# Output of a DFT surrogate for possibly hypothetical materials (not simulated directly)

Crystal & Theory & Remark & ΔVt [V] \\
\hline
amorphous SiO$_2$/HfO$_2$ with a mixed-oxide dipole layer (75% Na, 25% La) & ML-r²SCAN & a learned potential made the glass; this method failed a lab check; the HfO2 is largely crystalline & -1.415 \\
amorphous SiO$_2$–HfO$_2$ dielectric stack whose niobium oxide interlayer contains 10.9×10¹⁴ cations per square centimetre & ML-r²SCAN & a learned potential made the glass; this method failed a lab check; the HfO2 is largely crystalline & -0.238 \\